This document contains no calculations or measurements, only machine-learned estimates of what each named method would give. Some random noise has been added.

Result for the 1NN complex of the Zr vacancy with an interstitial Ru atom in ZrO2 (P21/c), surrogate HSE06 level, pair dissociation energy (energy needed to split the neutral pair into isolated neutral defects): 9.5 eV.
Based on surrogate r2SCAN, the solute segregation energy (energy with the dopant at its preferred interface site less that with it in the semiconductor) for the Mo/Ge(001) heterointerface hosting an interstitial O atom (remark: an idealized interface) is estimated at -0.96 eV.
Surrogate HSE06 puts the binding energy (drop in energy from two distant neutral defects to one neutral pair) for the Co_Ge substitutional defect as a nearest neighbour of Zn on a host lattice site in germanium at 0.1 eV.
Property: relaxed adhesion energy (work per area to split the interface, minimized over which surface keeps the impurity); system: a layer of Au(111) on a substrate of LiNbO3(11-20) (lithium niobate structure) with 1/3 ML of Cl sandwiched between them (remark: this method failed a lab check: a work of adhesion's change between two substrates); surrogate r2SCAN+rVV10 value: 0.6 J/m².
Based on surrogate HSE06, the total neutral-cluster binding energy for the Sb2InV complex in silicon is estimated at 4.98 eV.
The entry for the Ag(001)/TiN(001) (rock salt structure) interface after the addition of an amount of H equivalent to 0.90 ML (remark: this method has passed no lab check, and failed one on pairs that react) records the surrogate r2SCAN+rVV10 interfacial work of separation as 1.4 J/m².
Within the surrogate r2SCAN approximation, the interfacial segregation energy (energy at the preferred interface site, taking the semiconductor interior as zero) for As at a site normally held by Si at the interface between CoSi2 and Si(111) (remark: an idealized interface) takes the value -0.4 eV.
For a system consisting of the Ag_i defect at the interface that Si(001) forms with HfB2 (remark: an idealized interface), the surrogate r2SCAN segregation energy (negative when the best interface site is more stable than a site inside the semiconductor) is -1.59 eV.
Turning to Rh(111)/SrHfO3(001) (orthorhombic perovskite structure) with F impurities at 7.4e14 cm⁻² between film and substrate (remark: this method failed a lab check: a work of adhesion's change between two substrates), the surrogate r2SCAN+rVV10 relaxed work of separation amounts to about 2.4 J/m2.
The surrogate HSE06 functional places the association energy (energy released on pairing, with all species neutral) for the 1NN complex of one Hf atom in place of a host Si atom with the Na_Si substitutional defect in Si at about 2.4 eV.
Applied to Co(0001) deposited over O at 0.17 monolayer coverage on Mo2C(101) (ζ-Fe2N structure) (remark: not checked against measurements), surrogate r2SCAN gives the film-substrate work of separation (including relaxation, with the impurity remaining on the surface where it is more stable) as 3.4 J/m2.
The short answer is that the surrogate HSE06 pair binding energy (energy of the isolated neutral defects minus that of the neutral pair) for Pt substituting for Ge as a nearest neighbour of a single Mn interstitial in quartz-type GeO2 is 6.6 eV.
The surrogate HSE06 data give the binding energy for a single Au atom replacing Si in the first coordination shell of Sb on a host lattice site in Si (remark: all defects neutral) as 1.0 eV.
The predicted segregation energy (dopant energy at the best interface site minus that inside the semiconductor) for the F_i defect at the Nb (bcc)/SiGe(110) interface (remark: an idealized interface), using surrogate r2SCAN, is -1.48 eV.
With surrogate HSE06, the pair binding energy (energy of the isolated neutral defects minus that of the neutral pair) for P substituting for Si paired with substitutional Mg on the Si site at nearest-neighbour distance in Si (Fd-3m) is 1.67 eV.
